These calculated values have been blurred a little, so none is exact.

Estimated (3-/2-) thermodynamic transition level above the valence band edge for the scandium-vacancy pair (ScHf–VO) in ordered Hf0.5Zr0.5O2 (Pc, ordered alloy) (approximate HSE06): 4.79 eV.
Our approximate HSE06 estimate of the (-/0) thermodynamic transition level above the valence band edge for the carbon-vacancy pair (CN–VN) in wurtzite AlN (P63mc) is about 4.7 eV.
If you need the (+/2+) thermodynamic transition level above the valence band edge for the chlorine-vacancy pair (ClO–VO) in corundum (Al2O3), approximate r2SCAN gives about 2.35 eV.
In the approximate PBE0 description of the boron-silicon pair (BSi–SiHf) in zircon-type HfSiO4, the (3-/2-) thermodynamic transition level above the valence band edge is 6.9 eV.
Approximate r2SCAN (0/+) thermodynamic transition level above the valence band edge for F on O's site next to N on O's site in alpha-quartz GeO2 (P3121) (remark: F_O–N_O(+1) has rearranged away from the named sites; F_O–N_O(0) has rearranged away from the named sites): 0.28 eV.
